Estimated by a model fitted to DFT

orthorhombic ZrTe5(010) grown on trigonal La2O2Se(0001) was studied in estimated r2SCAN+rVV10 (remark: this method failed a lab check: work of separation), where its W_sep equals 0.34 J/m^2.

Within estimated r2SCAN+rVV10, cubic ScPt3(110) grown on hexagonal MgMoN2(0001) (remark: this method failed a lab check: work of separation) is found to have a W_sep of 2.95 J/m^2.

Within estimated r2SCAN+rVV10, orthorhombic Pt2Ge3(100) grown on cubic TmIn3(100) is found to have a W_sep of 2.51 J/m^2.

monoclinic Co2Al9(101) grown on tetragonal CoSn2(100) was studied in estimated r2SCAN+rVV10, where its W_sep equals 2.31 J/m^2.